Rough figures, taken from calculations and perturbed at random

alpha-Al2O3 (space group R-3c), magnesium substituting for aluminum paired with a vacant oxygen site by approximate HSE06 => 0/-1 thermodynamic level (from VBM) 4.82 eV